Estimated by a model fitted to DFT

When cubic Cu(100)/cubic Nb3Al2C(100) is calculated with estimated r²SCAN+rVV10, the work of separation is 3.5 J m⁻². We ran estimated r²SCAN+rVV10 on monoclinic Ni3Sn4(001)/cubic PbSe(111) (remark: this method failed a lab check: work of separation) and found that its work of separation is 0.7 J m⁻². When cubic Ir(111)/tetragonal AgInSe2(101) is calculated with estimated r²SCAN+rVV10 (remark: this method failed a lab check: work of separation), the work of separation is 2.2 J m⁻². When cubic NdZn(111)/orthorhombic BaSi2O5(100) is calculated with estimated r²SCAN+rVV10 (remark: this method failed a lab check: work of separation), the work of separation is 1 J m⁻². When tetragonal Nb5Te4(110)/cubic TiRe(110) is calculated with estimated r²SCAN+rVV10, the work of separation is 2.6 J m⁻². We ran estimated r²SCAN+rVV10 on P63/mmc Ti3Al(10-10) on C2/m Sr2Ru3O10(10-1) and found that its work of separation is 6.7 J m⁻². We ran estimated r²SCAN+rVV10 on the TiAl(101)–W2C(101) interface (remark: this method has passed no lab check, and failed one on pairs that react) and found that its work of separation is 4.4 J m⁻². When Pm-3m LaCd(111) on Fm-3m Li3Sb(111) is calculated with estimated r²SCAN+rVV10 (remark: this method failed a lab check: work of separation), the work of separation is 1 J m⁻². We ran estimated r²SCAN+rVV10 on cubic MgPd(100)/cubic TbHg(110) and found that its work of separation is 2.8 J m⁻². We ran estimated r²SCAN+rVV10 on rhombohedral Bi3Se4(0001)/orthorhombic Cu3PSe4(010) (remark: this method failed a lab check: work of separation) and found that its work of separation is 0.3 J m⁻². We ran estimated r²SCAN+rVV10 on tetragonal Nb4O5(101)/hexagonal Ti2AlC(0001) and found that its work of separation is 3.4 J m⁻². When cubic GeTe(110)/orthorhombic SrN6(011) is calculated with estimated r²SCAN+rVV10, the work of separation is 0.4 J m⁻². We ran estimated r²SCAN+rVV10 on tetragonal Sn(110)/orthorhombic Y3Ge4(001) and found that its work of separation is 1.5 J m⁻². We ran estimated r²SCAN+rVV10 on monoclinic Ta2Te3(20-1)/tetragonal HfSiS(001) and found that its work of separation is 0.3 J m⁻². When rhombohedral RbTbS2(10-14)/cubic CdTe(111)B is calculated with estimated r²SCAN+rVV10, the work of separation is 0.5 J m⁻². We ran estimated r²SCAN+rVV10 on orthorhombic Ti6Ge5(010)/tetragonal TlInSe2(110) (remark: this method failed a lab check: work of separation) and found that its work of separation is 1.6 J m⁻². We ran estimated r²SCAN+rVV10 on monoclinic NbAs2(001)/orthorhombic Mo2C(010) and found that its work of separation is 4 J m⁻². We ran estimated r²SCAN+rVV10 on Pnma IrGe(001) on Pm-3m FeRh(110) and found that its work of separation is 3.2 J m⁻². When monoclinic TaAs2(20-1)/orthorhombic OsSb2(101) is calculated with estimated r²SCAN+rVV10 (remark: this method failed a lab check: work of separation), the work of separation is 1.8 J m⁻². When C2/m Ta2Te3(20-1) on Fm-3m NaH(100) is calculated with estimated r²SCAN+rVV10 (remark: this method failed a lab check: work of separation), the work of separation is 0.3 J m⁻². When cubic BaMoO3(110)/monoclinic TaSe3(001) is calculated with estimated r²SCAN+rVV10, the work of separation is 0.8 J m⁻². We ran estimated r²SCAN+rVV10 on cubic Ti3InN(100)/cubic DyNiSb(100) (remark: this method failed a lab check: work of separation) and found that its work of separation is 2.6 J m⁻². We ran estimated r²SCAN+rVV10 on tetragonal NbAs(001)/tetragonal Ca2ZnN2(110) (remark: this method failed a lab check: work of separation) and found that its work of separation is 3 J m⁻². We ran estimated r²SCAN+rVV10 on cubic NbC(100)/cubic Ni(111) and found that its work of separation is 3.1 J m⁻². When cubic HfW2(100)/rhombohedral Sb(0001) is calculated with estimated r²SCAN+rVV10, the work of separation is 2.9 J m⁻². When cubic Rh(111)/rhombohedral KHoS2(10-14) is calculated with estimated r²SCAN+rVV10 (remark: this method failed a lab check: work of separation), the work of separation is 1.7 J m⁻². We ran estimated r²SCAN+rVV10 on Pm-3n Nb3Sn(100) on R-3m AgScO2(01-12) (remark: this method failed a lab check: work of separation) and found that its work of separation is 2.2 J m⁻². We ran estimated r²SCAN+rVV10 on rhombohedral Bi(01-12)/cubic TiW(110) [bcc (110)] and found that its work of separation is 2.5 J m⁻². When monoclinic Hf2Te(001)/orthorhombic HfSi2(001) is calculated with estimated r²SCAN+rVV10, the work of separation is 2.2 J m⁻². We ran estimated r²SCAN+rVV10 on I4/m Ti5Te4(110) on Pm-3m TiTc(110) and found that its work of separation is 2.2 J m⁻². We ran estimated r²SCAN+rVV10 on cubic Nb3Sn(111)/tetragonal TiGa3(101) and found that its work of separation is 3.6 J m⁻². When P63/mmc Ru(10-10) on Fd-3m NdPt2(100) is calculated with estimated r²SCAN+rVV10, the work of separation is 4 J m⁻².